ML-PBEsol with spin–orbit coupling predicts that TiAuAg2 in Fmm2 has an electrical resistivity at 300 K of 33 μΩ cm.
ML-r²SCAN gives CuAg10Sb4Pd2S in Cm an electrical resistivity at 300 K of 39 μΩ cm.
ML-r²SCAN predicts that Y₉Ga₁₀Co₃Si₁₇ in No. 63 has an electrical resistivity at 300 K of 54 μΩ cm.
ML-r²SCAN predicts that YGaGeO in No. 164 has an electrical resistivity at 300 K of 82 μΩ cm.
ML-r²SCAN predicts that Hf₃Be₄C₅ in No. 166 has an electrical resistivity at 300 K of 16 μΩ cm.
ML-r²SCAN gives Ti2MgSi3 in R-3m an electrical resistivity at 300 K of 31 μΩ cm.
ML-r²SCAN gives Ni₄GeAs in No. 62 an electrical resistivity at 300 K of 28 μΩ cm.
ML-r²SCAN gives Ta₄TiOsC₃ in No. 5 an electrical resistivity at 300 K of 58 μΩ cm.